# Learned estimates of DFT results for real and hypothetical materials

ML-DFT (r2SCAN) predicts that ordered Zn₀.₆₂₅Hg₀.₃₇₅ in P6₃/mcm, #193 has a bulk resistivity at room temperature of 17 uOhm cm.
ML-DFT-PBEsol predicts that La₃Mn₃Cr₄Si₅Pt₃ in P3m1, #156 has a bulk resistivity at room temperature of 147 uOhm cm.
ML-DFT (r2SCAN) gives Th4ScAg2Pd in F-43m a bulk resistivity at room temperature of 83 uOhm cm.
ML-DFT (r2SCAN) gives La₂IrAl₈ intermetallic in Cmme, #67 a bulk resistivity at room temperature of 35 uOhm cm.